A fitted model's guesses for possibly hypothetical materials (not simulated directly):

According to an ML model of a dielectric-dependent hybrid + spin-orbit coupling, the interface of La0.5Y0.5ScO3 with BaSnO3 on BiScO3(001) (remark: this method failed a lab check) has a valence band discontinuity ΔEv (positive if higher in the first layer) of 0.63 eV.
At the ML-r²SCAN+rVV10 with HSE06 band edges level, the cubic ZrO2(111)/hexagonal In2Se3(10-10) interface shows a valence band discontinuity ΔEv (positive if higher in the film) of -2.09 eV.
According to ML-DFT (r2SCAN), trigonal AuCuHf2Mg2 (space group P3m1) has an intraband plasma frequency of 3.58 eV.
According to ML-r²SCAN with hybrid band edges, amorphous Ti0.8Ga0.2O1.9 on InAs (remark: a learned potential made the glass; this method failed a lab check) has a conduction-edge offset (insulator minus the semiconductor) of 2.09 eV.
At the ML-r²SCAN+rVV10 level, R-3m MgB9N(0001) on Pnma SrCO3(001) (remark: this method failed a lab check) shows an interfacial work of separation of 0.81 J m-2.
According to ML-r²SCAN with HSE06's shift, a-(Ta2O5)0.754(TiO2)0.246 (remark: a learned potential made the glass; this method failed a lab check) has an estimated Tauc band gap of 4.49 eV.
According to ML-DFT (r2SCAN), Nd2ScMgO (space group P4/mmm) has a shear modulus of elasticity of 42.0 GPa.
According to ML-hybrid DFT (HSE06), Cu8Ge15SnO40 (space group P1) has an estimated band gap of 3.96 eV.
At the ML-r²SCAN+rVV10 level, the Si2N2O(010) (sinoite structure)–W(110) interface (remark: this method failed a lab check) shows an interfacial work of separation of 2.84 J m-2.
At the ML-r²SCAN+rVV10 level, the Al-terminated V2AlC(0001) (211 MAX structure)–Fe(110) interface (remark: this method failed a lab check) shows an interfacial work of separation of 4.13 J m-2.
At the ML-DFT (r2SCAN) level, amorphous W46P30B24 (remark: a learned potential made the glass) shows a ΔE_form of 0.02 eV/atom.
According to ML-HSE06 + spin-orbit coupling, the interface of In0.0625Ga0.9375As0.125Sb0.875 with Hg0.4375Zn0.125Mg0.4375S0.75Te0.25 on InP(110) (remark: this method failed a lab check) has a valence band discontinuity ΔEv (positive if higher in the first layer) of 1.52 eV.
According to ML-DFT (r2SCAN), monoclinic GaLa3Pt3 (space group C2/m) has an intraband plasma frequency of 2.73 eV.
According to ML-r²SCAN with HSE06 band edges, Mg vacancy in K2MgO2 (space group Pbcn) (remark: further charges may be stable) has a donor level (0/1+) above Ev of 0.86 eV.
At the ML model of a learned potential level, a-As21Sb22Se57 shows a mass density of 4.76 g/cm3.
According to ML-r²SCAN+rVV10 with HSE06 band edges, the ZrO2(210) (polar orthorhombic hafnia structure)–Bi(0001) interface has an n-type Schottky barrier height of 2.22 eV.
At the ML model of a dielectric-dependent hybrid + spin-orbit coupling level, the interface of Ag0.5K0.5SbO3 with Na0.5K0.5SbO3 on KNbO3(001) (remark: this method failed a lab check) shows a valence band discontinuity ΔEv (positive if higher in the first layer) of 0.89 eV.
At the ML model of a dielectric-dependent hybrid + spin-orbit coupling level, the interface of β-In0.5Al1.5O3 with β-Al1.25In0.5Ga0.25O3 on β-Ga2O3(−201) (remark: this method failed a lab check) shows a conduction band discontinuity ΔEc (positive if higher in the second layer) of -0.37 eV.
According to ML-DFT (r2SCAN), cubic ClCuH3N (space group I213) has a hole effective mass of 2.05 m_0.
At the ML-r²SCAN with HSE06 band edges level, a native In interstitial (In_i) in monoclinic InN3W (space group P21/m) (remark: further charges may be stable) shows a donor level (0/1+) above Ev of 2.10 eV.
According to ML-r²SCAN+U, TlMoO(PO4)Cl (space group P1) (remark: without LO-TO splitting) has a highest Γ-point phonon frequency of 1148 cm^-1.
At the ML-r²SCAN+rVV10 with HSE06 band edges level, ML PtS2/Zn(10-10) (remark: this method failed a lab check) shows an n-type Schottky barrier height of 0.78 eV.
According to ML-HSE06 + spin-orbit coupling, In0.6875Al0.3125As0.75Sb0.25/AlAs0.5Sb0.5 on GaSb(110) (remark: this method failed a lab check) has a valence band discontinuity ΔEv (positive if higher in the first layer) of 0.08 eV.
According to ML-r²SCAN+rVV10, the Sr_As–As_Sr double antisite in monoclinic As2PSbSr6 (space group P21/c) (charge: 0) has an antisite pair formation energy (nearby sites) of 4.47 eV.